| Crystal | Method | Remark | Barrier height Φ_Bn [eV] |
|---|---|---|---|
| monolayer SnSe on CoSi2(111) | ML-r²SCAN+rVV10 with HSE06 band edges | this method failed a lab check | 1.0 |